At the ML-r2SCAN level, ErTa4VB7 [P4/mmm] shows a modulus of elasticity in shear of 201 GPa. According to ML-r2SCAN, Cs2NaP3O9 [P213] has a modulus of elasticity in shear of 11.8 GPa. According to ML-r2SCAN+U, trigonal Zn3MnO4 [P3m1] has a modulus of elasticity in shear of 35.6 GPa. At the ML-r2SCAN level, trigonal Ca10(AsO4)6Se [P-3] shows a modulus of elasticity in shear of 38.9 GPa.